formula	space group	functional	electron work function [eV]
Sc₁₀Zn₅Ga₂Ru₃(100) surface	Cm	ML-r²SCAN	3.5
W₃Zr₂(011̄8) surface	R3̄m	ML-r²SCAN	3.9